crystal  space group  theory  remark  result
ZnGeSb2  I-42d  ML-r²SCAN+rVV10  -  stiffness matrix element C12 41 GPa
CsTmCr2O8  P-3m1  ML-HSE  4f levels left out  predicted direct band gap 4.07 eV